Surrogate-model predictions

ML-predicted r2SCAN+rVV10 predicts that ZrPtGe(100) [Pnma]/Nb2GaC(0001) [P63/mmc] has a work of separation of 4.06 J/m².